Estimated by a model fitted to DFT

surrogate r²SCAN+rVV10 gives P6$_3$/mmc Ho(10$\bar{1}$0) with a Cmcm HfGe$_2$(010) overlayer a work per unit area to separate the interface into two free surfaces of 3.27 J/m².
surrogate r²SCAN+rVV10 predicts that P-3m1 ZrS2(0001) on P-4m2 InGaSb2(100) [zincblende (110)] has a work per unit area to separate the interface into two free surfaces of 0.27 J/m².
surrogate r²SCAN+rVV10 gives Immm Ti3B4(001) on F-43m HfPdSn(100) (remark: this method failed a lab check: work of separation) a work per unit area to separate the interface into two free surfaces of 2.73 J/m².
surrogate r²SCAN+rVV10 gives Au(001) on RuB2(110) (ruthenium diboride structure) (remark: this method has passed no lab check, and failed one on pairs that react) a reversible work per unit area to separate the interface into two free surfaces of 2.95 J/m².